Estimates, from a fitted model

ML-estimated lattice constant a [ångströms]
Fm-3m AgHf0.83Sm0.17Se2: 7.39
P4/nmm CeCuP2: 4.025
CoGeYb (F-43m, No. 216): 5.198
Br3GeLi (R3m, No. 160): 7.16
Cl4InLi (R3c, No. 161): 6.94
Ag3Ba5H (P6_3/mcm, No. 193): 9.52
InMg2O6Sb (R3, No. 146): 5.181
BrNd2O4Sm (P4/mmm, No. 123): 3.958
I4mm EuCoP3: 6.232
R-3c Ca3SmRhO6: 9.51
CoNSr3 (Pm-3m, No. 221): 6.150
FeNa2Se4Si (I-42m, No. 121): 7.98
Ge2HfLi4 (R-3m, No. 166): 5.711
LaPtSn2 (I-42m, No. 121): 4.826
P-6 CsAg5S3: 13.16
P4/nmm Al0.1Y0.9FePO: 3.809
AgNaS (I4/mmm, No. 139): 4.875
Au0.7Ru0.3 (Fm-3m, No. 225): 4.002
CuCr1.6Ti0.4Se4 (Fd-3m, No. 227): 10.39
Pt5Tm (P6/mmm, No. 191): 5.249
GaPbSbTe4 (R-3m, No. 166): 5.477
Gd0.17Y0.83VO4 (I4_1/amd, No. 141): 7.21
P63/mmc KGeBr3: 7.97
ErRhSb (F-43m, No. 216): 6.99
InPdY (P-62m, No. 189): 7.63
NiOsSb6 (Im-3, No. 204): 9.84
DyHf3 (P6_3/mmc, No. 194): 4.239
BaCo2N9 (P6/mmm, No. 191): 6.64
O7Pt2Sm2 pyrochlore: 10.26
Fe1.7Sr0.3N0.65C0.27 (P-31m, No. 162): 5.641
Al3As4Ir (P-43m, No. 215): 5.570
P4/nmm ErNiAs2: 3.891